Surrogate-model predictions for possibly hypothetical materials.

When KSc3O5(001) surface (space group #12) is calculated with ML-r2SCAN+rVV10, the ionization energy is 4.61 eV.